Surrogate-model predictions

alpha-quartz silica, (F_i–Nb_Si) defect complex | ML-estimated DFT-HSE06 (remark: shallow levels aren't counted) | E(-/2-) - E_VBM: 6.96 eV
α-Al2O3 (R-3c), C on Al's site next to interstitial Li | ML-predicted DFT-HSE06 (remark: shallow levels aren't counted) | E(0/2-) - E_VBM: 5.53 eV
hexagonal gallium nitride, (O_i–C_i) defect complex | ML-predicted DFT-HSE06 (remark: shallow levels aren't counted) | E(2+/+) - E_VBM: 1.39 eV
rhombohedral perovskite lanthanum aluminate, (Cu_Al–Ca_Al) defect complex | ML-predicted DFT-HSE06 (remark: shallow levels aren't counted) | E(2+/+) - E_VBM: 0.22 eV
cubic zinc selenide, (Se_i–Re_Zn) defect complex | estimated DFT-HSE06 (remark: shallow levels aren't counted) | acceptor ionization energy (0/-): 2.27 eV